# Approximate values from a learned model for materials that may not exist (not first-principles results)

We ran ML-r2SCAN on NaYAs2O7 (No. 119) and found that its estimated direct-gap volume deformation potential aV is -3.88 eV. When Mg2ZrTiO6 (Fm-3m) is calculated with ML-r2SCAN, the mdh* is 4.6 m0.